Machine-learning estimates, not calculations

When hexagonal AlB2 (10-11) deposited on rhombohedral Ca2PI (0001) is calculated with ML-estimated r2SCAN+rVV10 (remark: this method failed a lab check: work of separation), the ideal work of separation (W_sep) is 0.25 J m⁻².
When cubic NiMnSb (110) deposited on cubic PrMg2 (100) is calculated with ML-estimated r2SCAN+rVV10, the ideal work of separation (W_sep) is 2.3 J m⁻².
When cubic HoMg (110) deposited on hexagonal NbSe2 (0001) is calculated with ML-estimated r2SCAN+rVV10, the ideal work of separation (W_sep) is 2.23 J m⁻².
We ran ML-estimated r2SCAN+rVV10 on rhombohedral KYS2 (10-14) deposited on tetragonal Ga2AsP (100) [zincblende (110)] and found that its ideal work of separation (W_sep) is 0.67 J m⁻².
We ran ML-estimated r2SCAN+rVV10 on cubic AlP (110) deposited on cubic SrMnO3 (110) and found that its ideal work of separation (W_sep) is 1.88 J m⁻².
We ran ML-estimated r2SCAN+rVV10 on cubic KH (100) deposited on cubic Cu3TaSe4 (100) and found that its ideal work of separation (W_sep) is 0.87 J m⁻².
We ran ML-estimated r2SCAN+rVV10 on the Y (0001)–TiSi-terminated Ti5Si3 (0001) (Mn5Si3 type) interface (remark: this method has passed no lab check, and failed one on pairs that react) and found that its separation work is 2.87 J m⁻².
We ran ML-estimated r2SCAN+rVV10 on Pm-3m CuAu3(111) on I4/mcm Ta2Si(112) and found that its ideal work of separation (W_sep) is 3.82 J m⁻².